Estimates, from a fitted model

# ML-estimated band gap energy [eV]; ML-estimated Debye temperature [K]; ML-estimated average volume per atom [Å³]
Cs3B1.1Sb0.9Br9 = 2.62, 110, 36.2
GeS2O6 = 5.79, 320, 14.21
barium mercury sulfide Ba2HgS3 = 2.43, 200, 28.6
Ce4Ge2O7S3 = 2.67, 360, 16.64
K3P7Pd9Se4S24 = 1.94, 190, 23.4
SrZnC2O6 = 5.78, 440, 11.41
Li0.91Mg0.09Ge1.8Ga0.2N3 = 3.79, 630, 11.38
barium zinc manganese sulfide Ba1.96Zn0.04MnS3 = 2.54, 250, 27.0
V3Te5Pb2O18 = 2.27, 290, 14.43
aluminum iron bromide Al0.08FeBr2.92 (R-3) = 1.75, 150, 27.9
aluminum bismuth oxide Al0.37Bi1.63O3 = 3.04, 270, 14.96
K2Ge0.06Te0.94I6 = 1.38, 110, 41.9
Ba0.96Sr0.04Rh2Ge4S6 = 1.24, 330, 20.0
NaBr0.96Cl0.04 = 6.95, 220, 26.6
Bi1.83Sb0.17Te2S = 0.27, 170, 31.2
potassium thulium silver telluride KTm2Ag3Te5 (Cmcm) = 1.26, 170, 29.4